Calculated results with some random noise added

polar orthorhombic HfO2, V_O-V_O complex by approximate HSE06 -> binding energy with pair and constituents neutral -0.3 eV